Within ML-r2SCAN+rVV10, GeTiSiOx glass (Ge:Ti:Si = 86:10:4) (remark: a learned potential made the glass) is found to have a formation energy relative to the pure elements of -1.90 eV atom⁻¹.
Ca3La3N5 in P-1 was studied in ML-r²SCAN, where its bulk modulus K equals 82 GPa.
Nitrogen at the sulfur position (NS) in K₃Bi₂InS₆ in No. 12 was studied in ML-DD-RSH-CAM (remark: further charges may be stable), where its (0/-) defect level above the top of the valence band equals 0.87 eV.
hexagonal BeO(11-20) deposited on hexagonal MoSe₂(0001) was studied in ML-r2SCAN+rVV10 with HSE06 band edges, where its ΔEv (film relative to the substrate) equals -3.19 eV.
Within ML-r²SCAN, TiCuIrPt in No. 44 is found to have a plasma frequency of 3.87 eV.
Within ML-r²SCAN, the Fe_Zn + Zn_Fe antisite pair in ZnFe₂ in No. 227 (charge: 0) is found to have a site-exchange energy for two neighboring atoms of 0.47 eV.
the interface of CaTiO₃ with BaTiO₃, pseudomorphic on SrTiO₃(001) was studied in an ML model of a dielectric-dependent hybrid+SOC (remark: this method failed a lab check), where its ΔEv (first layer relative to the second layer) equals -0.30 eV.
Within ML-HSE06+SOC, GaAs0.5625Sb0.4375/In0.3125Al0.125Ga0.5625As0.5Sb0.5 on GaAs(001) (remark: this method failed a lab check) is found to have a ΔEv (first layer relative to the second layer) of -0.13 eV.
the largely disordered WIr/ZrO₂ interface, with 7 O/nm² at the interface was studied in ML-r²SCAN (remark: a learned potential made the glass; this method failed a lab check), where its effective gate work function φm,eff equals 5.07 eV.
Within ML-r²SCAN, BeBi₇S₆O₁₂ in No. 12 is found to have a bulk modulus K of 49.8 GPa.
Within ML-r2SCAN with hybrid band edges, amorphous La0.8Sc0.2O1.09N0.27 on Si (remark: a learned potential made the glass; this method failed a lab check) is found to have a ΔEc (insulator relative to the semiconductor) of 1.14 eV.
Si₁₅Br₁₁N₂O₃F₇ in No. 146 was studied in ML-r2SCAN+rVV10, where its effective mass of holes equals 3.5 m₀.
amorphous Sb66Al19Mg15 oxide was studied in ML-r²SCAN (remark: a learned potential made the glass), where its energy of formation (E_form) equals -2.18 eV atom⁻¹.
Within ML-r²SCAN, an isolated Zn solute atom in chromium metal (Cr) in No. 229 is found to have a dissolution energy from the elemental solute of 0.48 eV.
ordered Zr₂Se₂.₅S₀.₅ in No. 12 was studied in ML-r²SCAN, where its predicted energy gap equals 0.00 eV.
Within ML-r2SCAN+rVV10, tetragonal Sn(100) on a hexagonal TaB₂(10-12) substrate (remark: this method failed a lab check) is found to have an ideal work of separation of 2.55 J/m².
Ca₃Th₂ZrN₆ in No. 12 was studied in ML-r²SCAN, where its effective mass of holes equals 0.98 m₀.
Si₀.₇₈Al₀.₁₇Ti₀.₀₅Ox glass was studied in ML-r²SCAN (remark: a learned potential made the glass), where its predicted bandgap energy with band tails included equals 3.54 eV.
Within ML-r2SCAN+rVV10, face-centered cubic Au(100) on a tetragonal Nb₃B₂(100) substrate (remark: this method failed a lab check) is found to have an ideal work of separation of 3.76 J/m².
Al on Si's site in Si in P63/mmc (in the growth that favours it most) was studied in ML-r2SCAN with HSE06 band edges (remark: further charges may be stable), where its formation energy for EF in the middle of the band gap equals 0.55 eV.
scandium silicon oxynitride glass (Sc₀.₆₂Si₀.₃₈O₁.₄₉₅N₀.₁₃) was studied in ML-r²SCAN (remark: a learned potential made the glass), where its energy of formation (E_form) equals -3.20 eV atom⁻¹.
Within ML-r2SCAN+rVV10 with HSE06 band edges, hexagonal ZnS(0001)B [4H polytype] deposited on cubic Ge(111) is found to have a ΔEv (film relative to the substrate) of -2.04 eV.
Within ML-HSE06+SOC, the interface of InGaAs (In fraction 0.75) with GaAs, pseudomorphic on In₀.₀₆₂₅Ga₀.₉₃₇₅As(001) (remark: this method failed a lab check) is found to have a ΔEv (first layer relative to the second layer) of 0.24 eV.
BaBiScGeO₆ in No. 164 was studied in ML-r²SCAN, where its bulk modulus K equals 108 GPa.
The (010) surface of K3Ir2Si2 in Cmcm was studied in ML-r²SCAN, where its specific surface energy equals 0.12 J/m².
monolayer GeSe on Co(0001) was studied in ML-r2SCAN+rVV10 with HSE06 band edges (remark: this method failed a lab check), where its n-SBH equals 0.98 eV.
Within an ML model of the study of adsorption in HSE06+D4 (starting from r2SCAN's structures), Sc₅Ga₃(221) surface in No. 65 is found to have an E_ads of CO (HSE06+D4) of -3.28 eV.
Lanthanum at the barium position (LaBa) in BaSr₂GaO₄F in No. 140 (in the growth that favours it most) was studied in ML-r2SCAN with HSE06 band edges (remark: further charges may be stable), where its formation energy for EF in the middle of the band gap equals -0.15 eV.
Within ML-r2SCAN+rVV10, BaY2Te2Se2 in Pbca is found to have an E_form of -2.07 eV atom⁻¹.
Within ML-r2SCAN+rVV10, Ge₀.₄₂Se₀.₂₃Te₀.₁₈As₀.₁₇ glass (remark: a learned potential made the glass) is found to have a Young's modulus E of 30.7 GPa.
A neutral carbon monovacancy (VC) in Ti₆InSnC₂ in No. 25 (C-rich) was studied in ML-r²SCAN, where its E_form equals 3.03 eV.
Within ML-r2SCAN with HSE06 band edges, P vacancy in Ba2HfZrP4 in P1 (in the growth that favours it most) (remark: further charges may be stable) is found to have a formation energy for EF in the middle of the band gap of 0.25 eV.